Estimated by a model fitted to DFT

monoclinic hafnium dioxide, vacancy–iodine defect pair (V_{Hf}–I_{O}); ML-predicted DFT-HSE06 (remark: shallow levels aren't counted); (3+/1+) charge transition level below the CBM: 4.12 eV